Surrogate-model predictions

crystal	method	remark	result
film of orthorhombic PtGe (001) on orthorhombic Ni<sub>2</sub>Si (100)	ML-estimated r²SCAN+rVV10	-	ideal work of separation (W<sub>sep</sub>) 2.82 J/m^2
film of tetragonal Mo<sub>2</sub>N (001) on B32 LiGa (110)	ML-estimated r²SCAN+rVV10	-	ideal work of separation (W<sub>sep</sub>) 2.2 J/m^2
film of hexagonal Ti<sub>2</sub>GaC (10-10) on cubic CdTe (110)	ML-estimated r²SCAN+rVV10	this method failed a lab check: work of separation	ideal work of separation (W<sub>sep</sub>) 0.82 J/m^2
P42/mbc SeO2(100) on Pnma LaBO3(100)	ML-estimated r²SCAN+rVV10	-	ideal work of separation (W<sub>sep</sub>) 0.92 J/m^2
film of face-centered cubic Al (111) on rhombohedral Ba<sub>3</sub>Nb<sub>2</sub>O<sub>8</sub> (0001)	ML-estimated r²SCAN+rVV10	this method failed a lab check: work of separation	ideal work of separation (W<sub>sep</sub>) 0.35 J/m^2
Cmcm HfSi2(010) on Pm-3m YZn(100)	ML-estimated r²SCAN+rVV10	-	ideal work of separation (W<sub>sep</sub>) 3.92 J/m^2
film of Ni (111) on WSi<sub>2</sub> (110)	ML-estimated r²SCAN+rVV10	this method has passed no lab check, and failed one on pairs that react	separation work 4.5 J/m^2
film of cubic Mo<sub>3</sub>Ge (110) on orthorhombic perovskite SrNbO<sub>3</sub> (100)	ML-estimated r²SCAN+rVV10	-	ideal work of separation (W<sub>sep</sub>) 2.66 J/m^2
film of CsCl-type TbMg (111) on face-centered cubic Pd (100)	ML-estimated r²SCAN+rVV10	-	ideal work of separation (W<sub>sep</sub>) 4.09 J/m^2
film of hexagonal InGaO<sub>3</sub> (0001) on orthorhombic PdF<sub>4</sub> (110)	ML-estimated r²SCAN+rVV10	-	ideal work of separation (W<sub>sep</sub>) 1.93 J/m^2
film of orthorhombic Ir<sub>2</sub>Si (001) on tetragonal NiSi<sub>3</sub>P<sub>4</sub> (101)	ML-estimated r²SCAN+rVV10	this method failed a lab check: work of separation	ideal work of separation (W<sub>sep</sub>) 3.32 J/m^2
Pm-3m VRh3(110) on P42/mnm MgF2(110)	ML-estimated r²SCAN+rVV10	this method failed a lab check: work of separation	ideal work of separation (W<sub>sep</sub>) 0.85 J/m^2
film of cubic InP (110) on monoclinic TiS<sub>3</sub> (001)	ML-estimated r²SCAN+rVV10	-	ideal work of separation (W<sub>sep</sub>) 0.27 J/m^2
film of hexagonal WC (11-20) on TiSi<sub>2</sub> (010) [Fddd]	ML-estimated r²SCAN+rVV10	-	ideal work of separation (W<sub>sep</sub>) 4.07 J/m^2
film of hexagonal Pt<sub>2</sub>B (0001) on tetragonal CuAl<sub>2</sub> (101)	ML-estimated r²SCAN+rVV10	-	ideal work of separation (W<sub>sep</sub>) 3.85 J/m^2
Cmcm ZrSi2(021) on P6/mmm NbAu2(11-20)	ML-estimated r²SCAN+rVV10	-	ideal work of separation (W<sub>sep</sub>) 3.23 J/m^2